{"compound": "In2VTe4", "space_group": "P-3m1", "system": "at 300 K", "method": "ML-r2SCAN+rVV10", "50% quantile of the κL-weighted phonon frequency distribution [cm-1]": 37.4}
{"compound": "PdAlTeO6", "space_group": "C2/c", "system": "at 300 K", "method": "ML-r²SCAN", "50% quantile of the κL-weighted phonon frequency distribution [cm-1]": 78.5}
{"compound": "NaNdS2", "space_group": "R-3m, no. 166", "system": "300 K", "method": "ML-r2SCAN+rVV10", "50% quantile of the κL-weighted phonon frequency distribution [cm-1]": 62.8}
{"compound": "CaNiPtO4", "space_group": "Imma, no. 74", "system": "300 K", "method": "ML-r²SCAN", "50% quantile of the κL-weighted phonon frequency distribution [cm-1]": 58.4}
{"compound": "Ba2HgSe3", "space_group": "Pnma, no. 62", "system": "300 K", "method": "ML-r2SCAN+rVV10", "50% quantile of the κL-weighted phonon frequency distribution [cm-1]": 27.1}
{"compound": "Cd2Ga4Ag6Te3S9", "space_group": "P1, no. 1", "system": "300 K", "method": "ML-r²SCAN", "50% quantile of the κL-weighted phonon frequency distribution [cm-1]": 19.9}
{"compound": "KCdCuSiO5", "space_group": "P-1, no. 2", "system": "300 K", "method": "ML-r²SCAN", "50% quantile of the κL-weighted phonon frequency distribution [cm-1]": 51.6}
{"compound": "K2SrHf2MgO7", "space_group": "Pm-3m, no. 221", "system": "300 K", "method": "ML-r²SCAN", "50% quantile of the κL-weighted phonon frequency distribution [cm-1]": 97}
{"compound": "UTiNb2O10", "space_group": "I-43m, no. 217", "system": "300 K", "method": "ML-r²SCAN", "50% quantile of the κL-weighted phonon frequency distribution [cm-1]": 71.4}
{"compound": "Ba5P2O2", "space_group": "P4/mmm, no. 123", "system": "300 K", "method": "ML-r2SCAN+rVV10", "50% quantile of the κL-weighted phonon frequency distribution [cm-1]": 50.8}
{"compound": "ordered Ba0.25Ca0.75S", "space_group": "P6_3/mmc, no. 194", "system": "300 K", "method": "ML-r2SCAN+rVV10", "50% quantile of the κL-weighted phonon frequency distribution [cm-1]": 72.2}
{"compound": "SrIn2S4", "space_group": "Fddd, no. 70", "system": "300 K", "method": "ML-r²SCAN", "50% quantile of the κL-weighted phonon frequency distribution [cm-1]": 32.1}
{"compound": "SrIn2(Ta2O7)2", "space_group": "C2/c, no. 15", "system": "300 K", "method": "ML-r²SCAN", "50% quantile of the κL-weighted phonon frequency distribution [cm-1]": 53.4}
{"compound": "Y2NiMnO6", "space_group": "C2/m", "system": "at 300 K", "method": "ML-r2SCAN+rVV10", "50% quantile of the κL-weighted phonon frequency distribution [cm-1]": 74.6}
{"compound": "KNdO2", "space_group": "I4_1/amd, no. 141", "system": "300 K", "method": "ML-r²SCAN", "50% quantile of the κL-weighted phonon frequency distribution [cm-1]": 52.7}
{"compound": "Na2LiUO4", "space_group": "I4/mmm, no. 139", "system": "300 K", "method": "ML-r2SCAN+U", "50% quantile of the κL-weighted phonon frequency distribution [cm-1]": 60.1}
{"compound": "Na2PtO2", "space_group": "Cmc2_1, no. 36", "system": "300 K", "method": "ML-r²SCAN", "50% quantile of the κL-weighted phonon frequency distribution [cm-1]": 77.9}
{"compound": "CuCrP2Se6", "space_group": "C2, no. 5", "system": "300 K", "method": "ML-r2SCAN+rVV10", "50% quantile of the κL-weighted phonon frequency distribution [cm-1]": 27.7}
{"compound": "Na2BiAsSe4", "space_group": "P2/m, no. 10", "system": "300 K", "method": "ML-r²SCAN", "50% quantile of the κL-weighted phonon frequency distribution [cm-1]": 40.7}
{"compound": "KBaScWO6", "space_group": "F-43m", "system": "at 300 K", "method": "ML-r²SCAN", "50% quantile of the κL-weighted phonon frequency distribution [cm-1]": 81.6}
{"compound": "Ba2MnO3", "space_group": "Pnma, no. 62", "system": "300 K", "method": "ML-r2SCAN+rVV10", "50% quantile of the κL-weighted phonon frequency distribution [cm-1]": 44.0}
{"compound": "Ba3HgB4Te2Se12", "space_group": "Cc", "system": "at 300 K", "method": "ML-r2SCAN+rVV10", "50% quantile of the κL-weighted phonon frequency distribution [cm-1]": 20.5}
{"compound": "TlVP2S7", "space_group": "C2, no. 5", "system": "300 K", "method": "ML-r²SCAN", "50% quantile of the κL-weighted phonon frequency distribution [cm-1]": 70.3}
{"compound": "Rb2PbCa2Te6", "space_group": "C2/m", "system": "at 300 K", "method": "ML-r2SCAN+rVV10", "50% quantile of the κL-weighted phonon frequency distribution [cm-1]": 25.7}